Neural-network predictions for known or invented materials (not simulated directly)

Within ML-r2SCAN meta-GGA, CaSnF₆ (space group P3̄1c, trigonal) is found to have a mean phonon frequency of 271 cm-1.

Ca₃MgNi₃ (space group Cmcm, orthorhombic) was studied in ML-r2SCAN meta-GGA, where its reflectance (633 nm) equals 56 %.